Machine-learning estimates for real and hypothetical materials

Formula; Symmetry; Functional; Result
orthorhombic In₄ScGa₃; Pbam; ML-DFT-r2SCAN; plasma frequency 5.91 eV
triclinic Mo₂PaRuSc₁₇N₃₆; P1; ML-DFT-HSE06; estimated band gap 1.38 eV